Crystal & Theory & Remark & n-type barrier height [eV] \\
\hline
Cd(0001)/1L ZrS2 junction & ML-r2SCAN+rVV10 with HSE06 band edges & this method failed a lab check & 0.27 \\
Mo(110)/1L PbI2 junction & ML-r2SCAN+rVV10 with HSE06 band edges & this method failed a lab check & 1.05 \\
TiS2/1L WSi2N4 junction & ML-r2SCAN+rVV10 with HSE06 band edges & this method failed a lab check & 2.38 \\
VS2/1L SnS junction & ML-r2SCAN+rVV10 with HSE06 band edges & this method failed a lab check & 1.83 \\
monolayer GaSe on VTe2 & ML-r2SCAN+rVV10 with HSE06 band edges & this method failed a lab check & 1.42 \\
NbSe2/1L MoSSe (S side down) junction & ML-r2SCAN+rVV10 with HSE06 band edges & this method failed a lab check & 1.18 \\
TaN(100)/1L antimonene junction & ML-r2SCAN+rVV10 with HSE06 band edges & this method failed a lab check & 0.77 \\
monolayer SnS on Rh(110) & ML-r2SCAN+rVV10 with HSE06 band edges & this method failed a lab check & 0.74 \\
Ru(0001)/1L WSe2 junction & ML-r2SCAN+rVV10 with HSE06 band edges & this method failed a lab check & 0.84 \\
monolayer α-In2Se3 (tetrahedral In down) on PtTe & ML-r2SCAN+rVV10 with HSE06 band edges & this method failed a lab check & 0.75 \\
monolayer MoTe2 on Au(111) & ML-r2SCAN+rVV10 with HSE06 band edges & this method failed a lab check & 0.62 \\
monolayer MoS2 on NiTe2 & ML-r2SCAN+rVV10 with HSE06 band edges & this method failed a lab check & 0.54 \\
Ti3C2Cl2/1L PdS2 junction & ML-r2SCAN+rVV10 with HSE06 band edges & this method failed a lab check & 0.64 \\
Ti3C2Cl2/1L SnS junction & ML-r2SCAN+rVV10 with HSE06 band edges & this method failed a lab check & 1.63 \\
Td-WTe2/1L MoSSe (S side down) junction & ML-r2SCAN+rVV10 with HSE06 band edges & this method failed a lab check & 0.33 \\
Ga(010)/1L MoS2 junction & ML-r2SCAN+rVV10 with HSE06 band edges & this method failed a lab check & 0.53 \\
In(001)/1L GaTe junction & ML-r2SCAN+rVV10 with HSE06 band edges & this method failed a lab check & 0.51 \\
monolayer Sb2Te3 on TiTe2 & ML-r2SCAN+rVV10 with HSE06 band edges & this method failed a lab check & 0.39 \\
Sn(100)/1L Bi2Te3 junction & ML-r2SCAN+rVV10 with HSE06 band edges & this method failed a lab check & -0.65 \\
Cu(111)/1L PtS2 junction & ML-r2SCAN+rVV10 with HSE06 band edges & this method failed a lab check & 1.02 \\
Ti2CCl2/1L GeS junction & ML-r2SCAN+rVV10 with HSE06 band edges & this method failed a lab check & 1.59 \\
Zn(10-10)/1L BiOI junction & ML-r2SCAN+rVV10 with HSE06 band edges & this method failed a lab check & -0.32 \\
monolayer WSi2N4 on As(0001) & ML-r2SCAN+rVV10 with HSE06 band edges & this method failed a lab check & 1.50 \\
Al(111)/1L ZrSe3 junction & ML-r2SCAN+rVV10 with HSE06 band edges & this method failed a lab check & 0.32 \\
HfTe2/1L PtTe2 junction & ML-r2SCAN+rVV10 with HSE06 band edges & this method failed a lab check & 0.85 \\
ZrSiSe/1L HfS2 junction & ML-r2SCAN+rVV10 with HSE06 band edges & this method failed a lab check & 0.29 \\
Nb(110)/1L GeS junction & ML-r2SCAN+rVV10 with HSE06 band edges & this method failed a lab check & 1.14 \\
ZrC(100)/1L SnS junction & ML-r2SCAN+rVV10 with HSE06 band edges & this method failed a lab check & 1.19 \\
monolayer MoSSe (S side down) on CoSi2(110) & ML-r2SCAN+rVV10 with HSE06 band edges & this method failed a lab check & 0.50 \\
RuO2(110)/1L WSe2 junction & ML-r2SCAN+rVV10 with HSE06 band edges & this method failed a lab check & 1.63 \\
monolayer GaTe on Ti(10-11) & ML-r2SCAN+rVV10 with HSE06 band edges & this method failed a lab check & 0.97 \\
monolayer BiOCl on TiSe2 & ML-r2SCAN+rVV10 with HSE06 band edges & this method failed a lab check & 0.79 \\